Mn13Co3 (Cccm) | ML-r²SCAN | plasma frequency 2.3 eV
Nb2IrAl (F-43m), (211) surface | ML-RPBE | adsorption energy of O by RPBE -2.1 eV